# Values estimated by a neural network for materials that may not exist

Within ML-HSE06 on a learned potential's paths, Cu vacancy diffusion in Cu4SnP10 (R3m, rhombohedral) (ion charge: 1, path: the easiest) is found to have a barrier height for migration of 1.14 eV.
Within ML-r²SCAN on a learned potential's paths, O vacancy diffusion in C14H20O6 (P-1, triclinic) (ion charge: -2, path: the easiest) is found to have a barrier height for migration of 1.02 eV.
Eu vacancy diffusion in Eu2SiSe4 (P2_1/m, monoclinic) (ion charge: 2, path: the easiest) was studied in ML-r²SCAN on a learned potential's paths, where its barrier height for migration equals 1.07 eV.
Rh vacancy diffusion in La24InAg7Rh8 (Cmcm, orthorhombic) (path: the easiest) was studied in ML-r²SCAN on a learned potential's paths, where its barrier height for migration equals 1.50 eV.
Ni vacancy diffusion in Rb2NiSe3 (Cmcm, orthorhombic) (ion charge: 1, path: the easiest) was studied in ML-r²SCAN+rVV10 on a learned potential's paths, where its barrier height for migration equals 0.97 eV.
Mn vacancy diffusion in Mn2As2O7 (P-1, triclinic) (ion charge: 2, path: the easiest) was studied in ML-HSE06 on a learned potential's paths, where its barrier height for migration equals 1.17 eV.
Ag migration by the interstitial mechanism in AgIn3As2Te2 (P-4m2) (charge: 1, path: the easiest) was studied in ML-r²SCAN+rVV10 on a learned potential's paths, where its barrier height for migration equals 0.22 eV.
Interstitial Te diffusion in Sn2Te3 (C2/m, monoclinic) (path: the easiest) was studied in ML-r²SCAN+rVV10 on a learned potential's paths, where its barrier height for migration equals 0.46 eV.